## Zn2Si2N3P (space group C2), at 300 K
ML-r2SCAN results
isotopically pure lattice thermal conductivity: 39 W/(m K)